Machine-learning estimates, not calculations

- Ag (110)/MgAg (110) interface: ML-estimated r2SCAN+rVV10 work per unit area to separate the interface into two free surfaces 2.05 J/m^2
- Na(110) on VN(001) (rock salt structure): ML-estimated r2SCAN+rVV10 (remark: this method has passed no lab check, and failed one on pairs that react) reversible work per unit area to separate the interface into two free surfaces 0.91 J/m^2
- Fe₃O₄ (111)/Cd (0001) interface: ML-estimated r2SCAN+rVV10 work per unit area to separate the interface into two free surfaces 1.43 J/m^2
- Pm-3n Cr3Si(100) on Pa-3 PdAs2(100): ML-estimated r2SCAN+rVV10 work per unit area to separate the interface into two free surfaces 3.29 J/m^2
- GdGaO₃ (100)/GaO₂H (100) interface: ML-estimated r2SCAN+rVV10 work per unit area to separate the interface into two free surfaces 1.4 J/m^2
- Ag (110)/AgLaOS (102) interface: ML-estimated r2SCAN+rVV10 (remark: this method failed a lab check: work of separation) work per unit area to separate the interface into two free surfaces 1.22 J/m^2
- interface between Be (0001) and LiCl (110): ML-estimated r2SCAN+rVV10 (remark: this method failed a lab check: a work of adhesion's change between two substrates) reversible work per unit area to separate the interface into two free surfaces 0.31 J/m^2
- Hf₅Ge₃ (0001)/Ti₃SiC₂ (0001) interface: ML-estimated r2SCAN+rVV10 work per unit area to separate the interface into two free surfaces 4.2 J/m^2
- SrMg (111)/LaP (100) interface: ML-estimated r2SCAN+rVV10 (remark: this method failed a lab check: work of separation) work per unit area to separate the interface into two free surfaces 1.13 J/m^2
- AlSb (110)/ZnRh₂O₄ (110) interface: ML-estimated r2SCAN+rVV10 work per unit area to separate the interface into two free surfaces 2.88 J/m^2
- I4/mmm NbGa3(001) on Cmcm InI(010): ML-estimated r2SCAN+rVV10 (remark: this method failed a lab check: work of separation) work per unit area to separate the interface into two free surfaces 0.84 J/m^2
- Sc₃InN (111)/CrBr₃ (0001) interface: ML-estimated r2SCAN+rVV10 (remark: this method failed a lab check: work of separation) work per unit area to separate the interface into two free surfaces 1.44 J/m^2
- CuSe₂ (101)/BaMg₂As₂ (101̄1) interface: ML-estimated r2SCAN+rVV10 (remark: this method failed a lab check: work of separation) work per unit area to separate the interface into two free surfaces 0.69 J/m^2
- Im-3m Fe(111) on Pm-3m LaPb3(111): ML-estimated r2SCAN+rVV10 work per unit area to separate the interface into two free surfaces 2.18 J/m^2
- Ti₂AlC (0001)/CaPtO₃ (110) interface: ML-estimated r2SCAN+rVV10 (remark: this method failed a lab check: work of separation) work per unit area to separate the interface into two free surfaces 7.33 J/m^2
- RbCaF₃ (100)/Ba₂PbO₄ (112) interface: ML-estimated r2SCAN+rVV10 work per unit area to separate the interface into two free surfaces 0.76 J/m^2
- NaCl (100)/Ba₂CaWO₆ (110) interface: ML-estimated r2SCAN+rVV10 work per unit area to separate the interface into two free surfaces 0.49 J/m^2
- LaNbO₄ (010)/hexagonal GaN (112̄0) interface: ML-estimated r2SCAN+rVV10 work per unit area to separate the interface into two free surfaces 2 J/m^2
- P21/c Ba2Bi2O5(100) on Fm-3m KCl(110): ML-estimated r2SCAN+rVV10 work per unit area to separate the interface into two free surfaces 0.46 J/m^2
- NbC (100)/CuSe₂ (101) interface: ML-estimated r2SCAN+rVV10 work per unit area to separate the interface into two free surfaces 1.08 J/m^2
- Pm-3m HfRu(110) on P21/m ZrSe3(001): ML-estimated r2SCAN+rVV10 (remark: this method failed a lab check: work of separation) work per unit area to separate the interface into two free surfaces 2.04 J/m^2
- Cr₂AlC (0001)/LaPt₂ (111) interface: ML-estimated r2SCAN+rVV10 work per unit area to separate the interface into two free surfaces 3.44 J/m^2
- ZrIr₃ (100)/Cu₂ZnSnSe₄ (100) interface: ML-estimated r2SCAN+rVV10 (remark: this method failed a lab check: work of separation) work per unit area to separate the interface into two free surfaces 3.12 J/m^2
- Ta₅Si₃ (110)/CrB (021) interface: ML-estimated r2SCAN+rVV10 work per unit area to separate the interface into two free surfaces 5.46 J/m^2
- Hf₃AlN (001)/CoAl (110) interface: ML-estimated r2SCAN+rVV10 work per unit area to separate the interface into two free surfaces 3.54 J/m^2
- HfN (100)/Tl (101̄0) interface: ML-estimated r2SCAN+rVV10 work per unit area to separate the interface into two free surfaces 1.15 J/m^2
- NiAl (110)/NiMnSb (111) interface: ML-estimated r2SCAN+rVV10 work per unit area to separate the interface into two free surfaces 2.91 J/m^2
- YPt₂ (100)/LaNi₂ (100) interface: ML-estimated r2SCAN+rVV10 work per unit area to separate the interface into two free surfaces 3.68 J/m^2
- NdPt₂ (110)/YPt₂ (110) interface: ML-estimated r2SCAN+rVV10 work per unit area to separate the interface into two free surfaces 3.91 J/m^2
- Pd (111)/AuSn (0001) interface: ML-estimated r2SCAN+rVV10 work per unit area to separate the interface into two free surfaces 2.93 J/m^2
- YCo₅ (101̄0)/HfSiS (001) interface: ML-estimated r2SCAN+rVV10 work per unit area to separate the interface into two free surfaces 1.8 J/m^2
- Ti₃AlN (100)/Sn (100) interface: ML-estimated r2SCAN+rVV10 work per unit area to separate the interface into two free surfaces 2.17 J/m^2